Properties predicted by machine learning.

Crystal	Theory	Remark	n-type Schottky barrier [eV]
R3̄c LaAlO₃(101̄4) covered by C2/m CoGe(110), fit 2	ML-r2SCAN+rVV10 with HSE06 band edges	this method failed a lab check	1.52
R3̄ BaSnF₆(112̄0) covered by Fm3̄m InTe(110)	ML-r2SCAN+rVV10 with HSE06 band edges	this method failed a lab check	0.99
Fm3̄m CdF₂(111) covered by P6̄m2 MoC(112̄0)	ML-r2SCAN+rVV10 with HSE06 band edges	this method failed a lab check	0.26
Pnma ZrPtGe(001) on P21/c TlAsS2(001)	ML-r2SCAN+rVV10 with HSE06 band edges	this method failed a lab check	0.88
R3̄m CuCrO₂(11̄02) covered by Pm3̄n Mo₃Si(110), fit 2	ML-r2SCAN+rVV10 with HSE06 band edges	this method failed a lab check	1.58
P-6m2 MoC(11-20) on I23 Bi12SiO20(110), fit 2	ML-r2SCAN+rVV10 with HSE06 band edges	this method failed a lab check	1.24
I41md NbP(103) on F-43m AlP(110)	ML-r2SCAN+rVV10 with HSE06 band edges	this method failed a lab check	0.71
I4/mmm Ba₂HfS₄(001) covered by Im3̄m Na(100)	ML-r2SCAN+rVV10 with HSE06 band edges	this method failed a lab check	-0.69
Pnma Sn₂S₃(101) covered by Pnma SrRuO₃(100)	ML-r2SCAN+rVV10 with HSE06 band edges	this method failed a lab check	0.50
Pm3̄m Ca₃PN(110) covered by P6₃/mmc Nb₄AlC₃(0001)	ML-r2SCAN+rVV10 with HSE06 band edges	this method failed a lab check	1.49
Fm3̄m SnTe(100) covered by P4₂/mnm MoO₂(101)	ML-r2SCAN+rVV10 with HSE06 band edges	this method failed a lab check	0.18
P2₁/c Ca₃WO₆(010) covered by Fm3̄m Rh(110), fit 3	ML-r2SCAN+rVV10 with HSE06 band edges	this method failed a lab check	1.23
Fd3̄m Si(100) covered by Fm3̄m NbN(100)	ML-r2SCAN+rVV10 with HSE06 band edges	this method failed a lab check	0.83
Pm3̄m Ca₃SnO(110) covered by Fm3̄m La(110)	ML-r2SCAN+rVV10 with HSE06 band edges	this method failed a lab check	0.35
I41/amd Sn(100) on P63/mmc BaAgP(0001)	ML-r2SCAN+rVV10 with HSE06 band edges	this method failed a lab check	0.87
R3̄ CaSnO₃(011̄2) covered by Fm3̄m Al(111)	ML-r2SCAN+rVV10 with HSE06 band edges	this method failed a lab check	0.57